crystalline Pt3Al gate electrode on a-ZrO2 by ML-DFT-r2SCAN (remark: a learned potential made the glass; this method failed a lab check) => effective work function 4.84 eV
CrNb gate electrode on a-SiO2 by ML-DFT-r2SCAN (remark: a learned potential made the glass; this method failed a lab check) => effective work function 3.89 eV
largely disordered Sr gate electrode on a-Al2O3 by ML-DFT-r2SCAN (remark: a learned potential made the glass; this method failed a lab check) => effective work function 3.17 eV
Pd3Ta gate electrode on a-ZrO2 by ML-DFT-r2SCAN (remark: a learned potential made the glass; this method failed a lab check) => effective work function 4.36 eV
Cu3Be on amorphous Al2O3 by ML-DFT-r2SCAN (remark: a learned potential made the glass; this method failed a lab check) => effective work function 4.07 eV
Hf3Si gate electrode on a-HfSiO4 by ML-DFT-r2SCAN (remark: a learned potential made the glass; this method failed a lab check) => effective work function 3.90 eV
Ba3Cd gate electrode on a-Al2O3, with 4.5 interfacial O atoms per nm² by ML-DFT-r2SCAN (remark: a learned potential made the glass; this method failed a lab check) => effective work function 3.17 eV
largely disordered Cd3Ca on amorphous HfO2 with 4.5 O/nm² between them by ML-DFT-r2SCAN (remark: a learned potential made the glass; this method failed a lab check) => effective work function 4.06 eV
CuZn on amorphous Al2O3 by ML-DFT-r2SCAN (remark: a learned potential made the glass; this method failed a lab check) => effective work function 3.93 eV
crystalline NbTiC2 gate electrode on a-HfO2, with 2 interfacial O atoms per nm² by ML-DFT-r2SCAN (remark: a learned potential made the glass; this method failed a lab check) => effective work function 5.40 eV
Zr3Pt on amorphous Al2O3 by ML-DFT-r2SCAN (remark: a learned potential made the glass; this method failed a lab check) => effective work function 3.70 eV
GaSi3 gate electrode on a-Al2O3 by ML-DFT-r2SCAN (remark: a learned potential made the glass; this method failed a lab check) => effective work function 4.00 eV
Nb3Au gate electrode on a-Al2O3, with 7 interfacial O atoms per nm² by ML-DFT-r2SCAN (remark: a learned potential made the glass; this method failed a lab check) => effective work function 4.62 eV
Mn3Tl gate electrode on a-ZrO2 by ML-DFT-r2SCAN (remark: a learned potential made the glass; this method failed a lab check) => effective work function 4.16 eV
crystalline Zr3Nb gate electrode on a-HfO2 by ML-DFT-r2SCAN (remark: a learned potential made the glass; this method failed a lab check) => effective work function 3.59 eV
largely disordered TiTl gate electrode on a-HfSiO4, with 4.5 interfacial O atoms per nm² by ML-DFT-r2SCAN (remark: a learned potential made the glass; this method failed a lab check) => effective work function 4.20 eV
AuRe gate electrode on a-ZrO2 by ML-DFT-r2SCAN (remark: a learned potential made the glass; this method failed a lab check) => effective work function 4.52 eV
Mo gate electrode on a-ZrO2 by ML-DFT-r2SCAN (remark: a learned potential made the glass; this method failed a lab check) => effective work function 4.03 eV
BaY gate electrode on a-HfO2 by ML-DFT-r2SCAN (remark: a learned potential made the glass; this method failed a lab check) => effective work function 3.23 eV
PtHf on amorphous Al2O3 by ML-DFT-r2SCAN (remark: a learned potential made the glass; this method failed a lab check) => effective work function 3.92 eV
V3Ca gate electrode on a-HfO2 by ML-DFT-r2SCAN (remark: a learned potential made the glass; this method failed a lab check) => effective work function 3.27 eV
Ti3La gate electrode on a-SiO2 by ML-DFT-r2SCAN (remark: a learned potential made the glass; this method failed a lab check) => effective work function 3.16 eV
NiSc gate electrode on a-ZrO2 by ML-DFT-r2SCAN (remark: a learned potential made the glass; this method failed a lab check) => effective work function 3.62 eV
Zr3Sn gate electrode on a-ZrO2 by ML-DFT-r2SCAN (remark: a learned potential made the glass; this method failed a lab check) => effective work function 3.69 eV
Pd3Au gate electrode on a-ZrO2 by ML-DFT-r2SCAN (remark: a learned potential made the glass; this method failed a lab check) => effective work function 4.95 eV
AgTa gate electrode on a-HfO2 by ML-DFT-r2SCAN (remark: a learned potential made the glass; this method failed a lab check) => effective work function 3.80 eV
WTa gate electrode on a-SiO2 by ML-DFT-r2SCAN (remark: a learned potential made the glass; this method failed a lab check) => effective work function 4.08 eV
crystalline Ta3MoN4 gate electrode on a-ZrO2, with 7 interfacial O atoms per nm² by ML-DFT-r2SCAN (remark: a learned potential made the glass; this method failed a lab check) => effective work function 5.03 eV
Pt3Nb gate electrode on a-SiO2 by ML-DFT-r2SCAN (remark: a learned potential made the glass; this method failed a lab check) => effective work function 4.73 eV
Ti3Mg gate electrode on a-Al2O3 by ML-DFT-r2SCAN (remark: a learned potential made the glass; this method failed a lab check) => effective work function 3.48 eV
crystalline Tc3Ni gate electrode on a-HfO2 by ML-DFT-r2SCAN (remark: a learned potential made the glass; this method failed a lab check) => effective work function 4.31 eV
crystalline NbRu gate electrode on a-HfSiO4, with 4.5 interfacial O atoms per nm² by ML-DFT-r2SCAN (remark: a learned potential made the glass; this method failed a lab check) => effective work function 4.68 eV